Task: estimate the ML-hybrid DFT (HSE06) result for NH$_{4}$B$_{3}$H$_{8}$ (P$\bar{1}$).
Answer: predicted band gap 7.49 eV

Task: estimate the ML-DFT (r2SCAN) result for Pb and U on each other's sites in Pb2UO2(PO4)2 (P-1) (charge: 0).
Answer: close anti-site pair energy 3.56 eV

Task: estimate the ML-DFT (r2SCAN) result for a La$_{5}$Si$_{3}$ contact to AlN(10$\bar{1}$0).
Answer: specific interface energy γ$_{i}$ 1.39 J m⁻²

Task: estimate the ML-DFT (r2SCAN) result for Hf$_{3}$GeAs$_{2}$P$_{2}$ (Fmm2).
Answer: ω$_{p}$ 3.21 eV